Formula; Theory; Remark; Static relative permittivity
melt-quenched amorphous S-Te-Ge-Sb (19 at.% Te, 16 at.% Ge and 2 at.% Sb, balance S); ML-r²SCAN; a learned potential made the glass; 9.6
melt-quenched amorphous AlHfZrON (17.4 at.% Al, 12.2 at.% Hf, 7.4 at.% Zr, 57.9 at.% O and 5 at.% N); ML-r²SCAN; a learned potential made the glass; 15.7
melt-quenched amorphous Ge-Fe-Te-In (21 at.% Fe, 21 at.% Te and 10 at.% In, balance Ge); ML-r²SCAN; a learned potential made the glass; 26.5
amorphous Ni80Y10La10 oxynitride with 56% N; ML-r²SCAN; a learned potential made the glass; 17.7
melt-quenched amorphous S-Bi-Sn (27 at.% Bi and 9 at.% Sn, balance S); ML-r²SCAN; a learned potential made the glass; 20.0
melt-quenched amorphous La-Bi-O (cation ratio La:Bi = 75:25); ML-r²SCAN; a learned potential made the glass; 24.6
melt-quenched amorphous zinc gallium tin oxide (Ga/(Zn+Ga+Sn) = 0.35, Sn/(Zn+Ga+Sn) = 0.21); ML-r²SCAN; a learned potential made the glass; 13.2
amorphous As67Bi26B7 oxide; ML-r²SCAN; a learned potential made the glass; 13.8